Machine-learning estimates, not calculations

ML-predicted r2SCAN+rVV10 run on Fm-3m CaTe(100) on Fm-3m SrF2(110) finished: work of separation = 0.45 J/m²
ML-predicted r2SCAN+rVV10 run on cubic TaN(100) grown on C15 YNi2(111) finished: work of separation = 2.52 J/m²
ML-predicted r2SCAN+rVV10 run on Pnma Ni2Si(100) on P63mc MgTe(10-10) (remark: this method failed a lab check: work of separation) finished: work of separation = 1.25 J/m²
ML-predicted r2SCAN+rVV10 run on tetragonal AgGaS2(101) grown on tetragonal AgLaOS(001) finished: work of separation = 1.17 J/m²
ML-predicted r2SCAN+rVV10 run on cubic BaMoO3(110) grown on orthorhombic Sb2Se3(101) (remark: this method failed a lab check: work of separation) finished: work of separation = 0.68 J/m²
ML-predicted r2SCAN+rVV10 run on orthorhombic TaVO5(100) grown on tetragonal HfO2(001) finished: work of separation = 0.44 J/m²
ML-predicted r2SCAN+rVV10 run on β-PbF2(110) grown on rhombohedral LaAlO3(11-20) finished: work of separation = 1.27 J/m²
ML-predicted r2SCAN+rVV10 run on orthorhombic VB(010) grown on cubic PtSn2(110) finished: work of separation = 3.04 J/m²
ML-predicted r2SCAN+rVV10 run on cubic Mo3Si(110) grown on L12 ThRh3(100) finished: work of separation = 5.34 J/m²
ML-predicted r2SCAN+rVV10 run on L12 Ni3Si(100) grown on orthorhombic ZrPtGe(100) finished: work of separation = 4.35 J/m²
ML-predicted r2SCAN+rVV10 run on PbFCl-type LaSF(001) grown on orthorhombic Ba2PdF6(100) finished: work of separation = 0.9 J/m²
ML-predicted r2SCAN+rVV10 run on fcc Ag(111) grown on tetragonal VNi3(001) finished: work of separation = 3.17 J/m²
ML-predicted r2SCAN+rVV10 run on D0a TaNi3(001) grown on fcc Pt(111) finished: work of separation = 4.67 J/m²
ML-predicted r2SCAN+rVV10 run on hexagonal SrAg5(0001) grown on cubic CaS(100) (remark: this method failed a lab check: work of separation) finished: work of separation = 0.68 J/m²
ML-predicted r2SCAN+rVV10 run on rhombohedral Zr3O(11-23) grown on hexagonal PtSn(10-11) finished: work of separation = 3.56 J/m²
ML-predicted r2SCAN+rVV10 run on cubic TaN(100) grown on tetragonal Zr2Ni(110) finished: work of separation = 3.26 J/m²
ML-predicted r2SCAN+rVV10 run on cubic CoGa(110) grown on trigonal SrZn2As2(0001) (remark: this method failed a lab check: work of separation) finished: work of separation = 1.47 J/m²
ML-predicted r2SCAN+rVV10 run on Pm-3m MgAg(100) on Im-3m Ir3Ge7(100) finished: work of separation = 1.9 J/m²
ML-predicted r2SCAN+rVV10 run on hexagonal LaBr3(11-20) grown on orthorhombic PtF4(010) finished: work of separation = 0.66 J/m²
ML-predicted r2SCAN+rVV10 run on La(111) on a KCl(110) substrate (remark: this method failed a lab check: a work of adhesion's change between two substrates) finished: work of separation = 0.66 J/m²
ML-predicted r2SCAN+rVV10 run on Pm-3m CsCl(100) on Fm-3m Li2O(111) finished: work of separation = 0.26 J/m²
ML-predicted r2SCAN+rVV10 run on orthorhombic ScGe(111) grown on cubic TiW(110) [bcc (110)] finished: work of separation = 3.56 J/m²
ML-predicted r2SCAN+rVV10 run on bcc K(111) grown on hexagonal AuSn(10-11) finished: work of separation = 1.23 J/m²
ML-predicted r2SCAN+rVV10 run on cubic Ir(100) grown on cubic BaSnO3(110) (remark: this method failed a lab check: work of separation) finished: work of separation = 2.24 J/m²